Surrogate-model predictions

Crystal, Theory, Work of separation per unit area [J m⁻²]
orthorhombic ScAlO3(110) on top of rhombohedral ZnTiO3(0001), ML-estimated r2SCAN+rVV10, 1.8
trigonal MgO2H2(0001) on top of orthorhombic GeS(100), ML-estimated r2SCAN+rVV10, 0.3